None of the values below was calculated or measured; each is a machine-learned estimate of what the named method would yield. Some random noise has been added.

With ML-estimated HSE06, the neutral binding energy (referenced to the two isolated neutral defects, positive if pairing is favoured) for the Ag_i defect taken up by the V_Zr defect in monoclinic ZrO2 is 7.0 eV.
ML-estimated r2SCAN puts the segregation energy per atom (most stable interface position minus a position inside the semiconductor) for Mg on Si(110) with an extra Zn atom between lattice sites at the interface (remark: an idealized interface) at about -1.7 eV.
System: one Na atom in place of a host Zr atom as a nearest neighbour of N on the O sublattice in HfZrO4 (Pc) (remark: all defects neutral); functional: ML-estimated HSE06; pairwise binding energy: about 1.14 eV.
Question: For the Hf interstitial held at a cluster of four Se substituted next to a vacancy in Ge, what is the capture energy (drop in energy on adding one neutral interstitial to the neutral cluster) in ML-estimated HSE06? Answer: 2.42 eV.
If ML-estimated r2SCAN+rVV10 is used for Sn(100) on rock salt-type VC(001) with 3.9 Al atoms per square nanometre trapped beneath the film (remark: this method has passed no lab check, and failed one on pairs that react), the resulting work of separation (relaxed separated slabs minus the joined interface, per unit area, with the impurity on its preferred side) is 1.59 J/m2.
The value we adopt for the ML-estimated HSE06 defect binding energy (pair and separate parts all uncharged, positive means bound) of the first-neighbour pair formed by the S-on-As substitution and the Re-on-Al substitution in AlAs is 0.20 eV.
For the binding energy (drop in energy from two distant neutral defects to one neutral pair) for an interstitial Au atom and an interstitial Al atom side by side in hafnon, HfSiO4, the ML-estimated HSE06 value is 3.2 eV.
We consider the Cu(001)/aluminium diboride-type MgB2(10-11) stack with 0.38 ML of P between the layers (remark: not checked against measurements), for which the ML-estimated r2SCAN relaxed adhesion energy (work per area to split the interface, minimized over which surface keeps the impurity) is about 1.8 J/m2.
For the Zr_i defect at the interface of LaGe (relaxed from COD 7222537) on Ge(001) (remark: an idealized interface), ML-estimated r2SCAN gives the energy of segregation (dopant at the optimal interface site minus dopant in the semiconductor) as about -2.1 eV.
Checked the ML-estimated HSE06 defect-pair binding energy (all species neutral, positive for attraction) for wurtzite BeO with interstitial Au sitting right next to a single Cr atom replacing Be and got 4.4 eV.
For the nearest-neighbour configuration of Bi at a site normally held by O and Cu at a site normally held by Si in orthorhombic Si2N2O (remark: all defects neutral), the defect-defect binding energy expected from ML-estimated HSE06 is 4.5 eV.
For the separation energy per unit area (after relaxation, impurity kept on the side that minimizes the energy) of Au(001) on rhombohedral MoB2-type MoB2(10-14) with 7.1 atoms/nm² of B between them (remark: this method has passed no lab check, and failed one on pairs that react), ML-estimated r2SCAN+rVV10 yields 2.5 J/m².
With the ML-estimated r2SCAN functional, the interface segregation energy (referenced to the dopant inside the semiconductor, negative if the best interface site attracts it) for interstitial Al at the junction of LaGe (relaxed from COD 7222537) and Si(111) (remark: an idealized interface) works out to -2.6 eV.
